Neural-network predictions for real and hypothetical materials (not calculations):

We ran an ML model of a learned potential on amorphous Al82La18 oxide and found that its density is 3.74 g/cm³.